crystal	symmetry	system	functional	result
Sc2Mg3Si	P63/mmc	-	ML-r2SCAN	interband part of Im ε(ω) at a photon energy of 0.75 eV 43.7
CsPSeS2	Immm	at 300 K	ML-r²SCAN+rVV10	median MFP of heat-carrying phonons 9.1 nm
Ba2Ca7As2O14	P-1	-	ML-DD-r²SCANH	difference between the lowest direct and fundamental band gaps (E_dir − Eg) in DD-r2SCANH 0.035 eV
Al4Fe5SiGe	P4/mmm	-	ML-r2SCAN	shear-wave speed cs 3.90 km s⁻¹
Ba3Ag3InTe6	Cmc21	-	ML-r²SCAN+rVV10	elastic tensor component C66 18.6 GPa
Sn3P4	I-42m	-	ML-r2SCAN	atomisation energy per atom 3.31 eV per atom
Y6Nb2B12SbAs3	P63/mmc	-	ML-r2SCAN	TD 599 K
TaZnSe2	Pnma	-	ML-r2SCAN	mean imaginary dielectric constant ε₂ due to interband transitions at wavelengths of 800 to 2500 nm 7.9
Y9Mg6Ag4SnPd4	C2	-	ML-r2SCAN	interband part of Im ε(ω) at a photon energy of 2 eV 14.2
P-3m1 Ge2As2Te5(0001) with a P63/mmc Zr(0001) overlayer	-	-	ML-r²SCAN+rVV10	shortest distance across the interface 2.77 angstrom
Zr3TiSeCuAl3	P-6	-	ML-r2SCAN	average speed of sound 3.99 km s⁻¹
Y5Sn3Ge	P63/mcm	-	ML-r2SCAN	atomisation energy per atom 4.71 eV per atom